Compound	Space group	Case	Method	Result
RaSr2As2	P-3m1	-	ML-r2SCAN+rVV10 shifted to the HSE06 gap	n at 589 nm 3.12
CdIn2N4O8	P-1	-	ML-r²SCAN	strongest infrared line wavenumber 1376 cm-1
Sr3La2PaSn2O11	P1	neutral Sn vacancy, Sn-rich	ML-r²SCAN	Δμ_tot 0.01 Bohr magnetons
Ru2HfSn	C2/m	-	ML-r²SCAN	spectral extent of optical hyperbolicity 0.000 eV
Pd8BiZn2	P-1	-	ML-r²SCAN	total DOS at the Fermi energy calculated with SOC 0.421 per eV per atom
BaZr4Cu8Pb3S16	I222	-	ML-r2SCAN+rVV10 and r2SCAN	C12 36 GPa
YO(NO3)	Pcca	-	ML-r2SCAN+rVV10	vibrational Helmholtz free energy at 1000 K -163 meV per atom
CePaAsN₂	I4mm, tetragonal	-	ML-r²SCAN	electron-polaron mass m_pol 3.02 m_e
La2PdGe3	Imm2	-	ML-r²SCAN	imaginary part of the relative permittivity at 633 nm 18.0
Ti6Fe4Bi6Pt2Au3	R3m	-	ML-r²SCAN	unscreened Drude plasma frequency ħω_p 1.88 eV
La₆N₃Se₄F	Pnma, orthorhombic	-	ML-r2SCAN shifted to the HSE06 gap	long-wavelength birefringence 0.049
CaLaNb7Fe9O34	P1	-	ML-r²SCAN	predicted volume deformation potential of the band gap a_V 0.83 eV
VTiNiIr	F-43m, cubic	-	ML-r²SCAN	lowest plasmon excitation energy 13.3 eV
Sn₆Te₅O	C2/m, monoclinic	-	ML-r2SCAN+rVV10	interband contribution to ε_2 at 2 eV 40.2
Cs₃KSr₅YBr₁₇	P2₁/c, monoclinic	-	ML-r2SCAN+rVV10 shifted to the HSE06 gap	η_max of an ideal 0.5 μm thick solar cell (direct transitions only) 0.0 %
CaZn₂Cu₄GeTe₈	P-3m1, trigonal	-	ML-HSE	total magnetic moment per atom 0.000 Bohr magnetons per atom